formula & space group & theory & remark & result \\
\hline
Pd3Sr4O9 & No. 4 & ML-r²SCAN shifted to the HSE06 gap & - & static refractive index n(0) 2.3 \\
SiAs12O20 & I23 & ML-r²SCAN & - & magnetization M 0.00 μ_B/atom \\
Ga2Y3O7 & No. 65 & ML-r²SCAN & - & imaginary part of the interband dielectric function at 1.5 eV 1.1 \\
AlRhSrGe2 & No. 129 & ML-r²SCAN & - & imaginary part of the interband dielectric function at 5 eV 8.0 \\
Ni(111)/NiSi(011) (MnP type) interface & - & ML-r²SCAN+rVV10 & this method failed a lab check & work of adhesion (capped at twice the metal surface energy) 3.7 J/m2 \\
GaCo4Bi2Ge3 & No. 115 & ML-r²SCAN & - & largest sphere-integrated spin magnetic moment 1.0 Bohr magnetons \\
MgMn4Ga8 & I4/mmm & ML-r²SCAN & - & elastic modulus c66 38 GPa \\
AgCuRh2Nb4 & No. 166 & ML-r²SCAN & - & elastic modulus c13 136 GPa \\
Y4SbAsS2 & No. 10 & ML-r²SCAN & - & Young's modulus E 131 GPa \\
CuSbSe2 & No. 62 & ML-r²SCAN+rVV10 shifted to the HSE06 gap & - & η_max of an ideal 0.5 μm thick solar cell (direct transitions only) 28 % \\
MnBa3S5 (411) surface & No. 140 & ML-r²SCAN+rVV10 & - & occupied surface-state energy relative to the VBM 0.21 eV \\
Al3Ta4Se8N2 & No. 191 & ML-r²SCAN+rVV10 & - & imaginary part of the interband dielectric function at 5 eV 10 \\